# Estimates from a network trained on simulations for possibly hypothetical materials (not calculations)

ML-r²SCAN+rVV10 run on orthorhombic BaHo2S4 (barium holmium sulfide) [Pnma, orthorhombic], (001) face finished: surface energy = 0.84 J/m2